Predictions of a model fitted to DFT for materials that may not exist

non-crystalline Ti17.4Zr13.2Ba4.2O65.3 by ML-r²SCAN with HSE06's shift (remark: a learned potential made the glass; this method failed a lab check) => predicted optical gap E_opt from Tauc extrapolation 4.33 eV
InF3 in Pm-3m by ML-r²SCAN+U and HSE06 => ε_s 5.44
HfZrCoCu intermetallic in Amm2 by ML-r2SCAN => Drude plasma energy ħΩ_p 2.71 eV
Cs3Al2Zn6As27 in P21 by ML-r²SCAN+rVV10 => hole effective mass 1.01 m0
LaTa3O9 (lanthanum tantalum oxide) in Pnma, Cl on the O site, in the growth that favours it most by ML-r²SCAN with HSE06 band edges (remark: further charges may be stable) => defect formation energy with E_F halfway between the VBM and CBM 0.53 eV
FeInO3 in Pnma, (110) surface by ML-r2SCAN => valence band maximum below the vacuum level 5.79 eV
CuYOSe in P4/nmm, Zr on the Y site by ML-DD-RSH-CAM (remark: further charges may be stable) => (+1/0) donor level above the valence band 2.24 eV
YAgGe in Pnma, (210) surface by ML-r2SCAN => work function 3.92 eV
Fm-3m Al(100)/F-43m ScNiBi(110) interface, coincidence cell 2 by ML-r²SCAN+rVV10 (remark: this method failed a lab check) => work of separation per unit area 1.97 J/m^2
BaIr2CrGe (barium iridium chromium germanide) in P4/nmm by ML-r2SCAN => Drude plasma energy ħΩ_p 2.19 eV
elemental rhodium in P63/mmc, Fe in dilute solid solution by ML-r2SCAN => enthalpy of dissolution of the solute from its elemental form -0.44 eV
Ce(001) on an orthorhombic perovskite-type YAlO3(100) substrate by ML-r²SCAN+rVV10 with HSE06 band edges => n-type barrier height 2.34 eV
Sr8Sb4SeS in I-4 by ML-r²SCAN+rVV10 => hole effective mass 0.66 m0
SrYNi intermetallic in P21/m by ML-r2SCAN => B_0 23.6 GPa
Ga(010) on CaMoO4(112) (scheelite structure) by ML-r²SCAN+rVV10 with HSE06 band edges => n-type barrier height 0.63 eV
β-In0.5Ga1.5O3/β-Al0.75In0.25GaO3 heterojunction on a (010) β-Sc2O3 substrate by an ML model of a dielectric-dependent hybrid + SOC (remark: this method failed a lab check) => CBO (β-Al0.75In0.25GaO3 relative to β-In0.5Ga1.5O3) 0.99 eV
Fr2AsCl5 in I4mm by ML-r²SCAN+rVV10 => electron effective mass 1.22 m0
CaRu on amorphous SiO2 by ML-r2SCAN (remark: a learned potential made the glass; this method failed a lab check) => effective gate work function φ_m,eff 3.01 eV
Al0.1875Ga0.8125Sb/InAs heterojunction on a (001) GaSb substrate by ML-HSE06 + SOC (remark: this method failed a lab check) => VBO (Al0.1875Ga0.8125Sb relative to InAs) 0.50 eV
Ima2 Ba2In2O5(100) grown on P4/mmm Ca3BN3(110) by ML-r²SCAN+rVV10 with HSE06 band edges => VBO (Ba2In2O5 relative to Ca3BN3) -1.09 eV
Ba2Nb2O7 in I-4, (121) surface, from the bulk band edges by ML-r2SCAN => valence band maximum below the vacuum level 6.74 eV
Ca2IrTi3 in Pmmn, (011) surface by ML-r2SCAN => work function 2.84 eV
non-crystalline Zr22.1Ti7.8La4.1O66 by ML-r²SCAN+rVV10 (remark: a learned potential made the glass) => density 5.30 g/cc
K4TeS5 in P42/mnm by ML-HSE06 => predicted energy gap 2.23 eV